Formula	Space group	System	Method	Remark	Result
intermetallic BaPt₂Cu	R3m	-	ML-r2SCAN meta-GGA	-	Drude plasma energy ħΩ_p 4.31 eV
Pd3SnGe	I4/m	(101) surface	ML-RPBE	-	ΔE_NH* (RPBE) 0.96 eV
hafnium cobalt mercury sulfide HfCoHgS₄	Fd3̄m	300 K	ML-r2SCAN meta-GGA	-	kL (no isotope scattering) 1.91 W m-1 K-1
non-crystalline Nb–Se–S (36 at.% Nb, 27 at.% Se and 37 at.% S)	-	-	ML-r²SCAN with HSE06's shift	a learned potential made the glass; this method failed a lab check	predicted optical band gap Eg from the Tauc plot 1.99 eV